{"compound": "NiRhZnIn", "space_group": "F-43m, cubic", "method": "ML-r²SCAN", "absorptive part ε_2 of the interband dielectric function averaged from 800 to 2500 nm": 19.5}
{"compound": "ScZn2Ag3Pd", "space_group": "P-6m2", "method": "ML-r²SCAN", "absorptive part ε_2 of the interband dielectric function averaged from 800 to 2500 nm": 42.0}
{"compound": "TiFe4Ir", "space_group": "F-43m, cubic", "method": "ML-r²SCAN", "absorptive part ε_2 of the interband dielectric function averaged from 800 to 2500 nm": 49.5}
{"compound": "HfAuCu", "space_group": "P6_3/mmc, hexagonal", "method": "ML-r²SCAN", "absorptive part ε_2 of the interband dielectric function averaged from 800 to 2500 nm": 31.1}
{"compound": "Ti4ZnInN2", "space_group": "P-6m2, hexagonal", "method": "ML-r²SCAN", "absorptive part ε_2 of the interband dielectric function averaged from 800 to 2500 nm": 37.1}
{"compound": "Y2Al2Si2C", "space_group": "I4/mmm, tetragonal", "method": "ML-r²SCAN", "absorptive part ε_2 of the interband dielectric function averaged from 800 to 2500 nm": 23.8}
{"compound": "Ba2Ag2Ga3", "space_group": "C2/m, monoclinic", "method": "ML-r²SCAN", "absorptive part ε_2 of the interband dielectric function averaged from 800 to 2500 nm": 32.0}
{"compound": "DyPd2B2", "space_group": "I4/mmm, tetragonal", "method": "ML-r²SCAN", "absorptive part ε_2 of the interband dielectric function averaged from 800 to 2500 nm": 35.8}